Estimates, from a fitted model

Columns: ML-estimated elastic constant C12 [GPa]; ML-estimated enthalpy of formation ΔH_f [eV atom⁻¹]; ML-estimated melting point [kelvin]
TlZnF₃: 56 -2.32 943
DyMn₄Ga₆Ru₂: 74 -0.36 1416
NdSmCo₁₀: 90 -0.12 1495
KYI₃Cl: 9 -1.84 858
Mg0.99Sn0.01: 25 -0.02 876
Sm2Fe13.2Co3.8: 77 -0.06 1441
Be₂PbO₄: 110 -2.15 1586
Cs₂TbAgCl₆: 18 -2.19 970
NaLuGa₂S₅: 29 -1.40 1278
MgAs: 37 -0.59 1315
NdIn₂Ni₂C: 90 -0.38 1399
Dy₀.₈Tb₁.₂Si₂O₇: 78 -3.57 2039
cesium zinc trifluoride: 34 -2.86 991
VCoNi (space group #225): 180 -0.16 1507
CsRbCl2: 7.9 -2.27 895
Si4Re3: 160 -0.33 2124
BaNaF₃: 31 -3.71 1278
Si₃B₂Co₅: 160 -0.40 1603
Cu₁.₆Ag₀.₄WSe₄: 15 -0.33 947
LuNO₄: 47 -1.75 1191
La₀.₂₅Fe₀.₇₅: 61 0.00 1385
chromium disulfide: 39 -0.76 1357
NbGaSiO₆: 100 -2.77 1644
Mg0.014Rh0.986: 190 -0.01 2161
Tb2Te2O7: 55 -2.48 1595
HoCo2CS2: 75 -0.86 1506
NiMg(CO₃)₂: 90 -1.90 1369
CrNiRh (space group #225): 170 -0.08 1657
Li₂MgF₄: 42 -3.52 1068
ordered Ba₂Si₀.₇₅Ge₀.₂₅: 15 -0.43 1195
Ti₀.₂Zr₀.₈O₀.₉₃₅: 120 -2.92 2415
Rb₃BF₆: 17 -3.12 843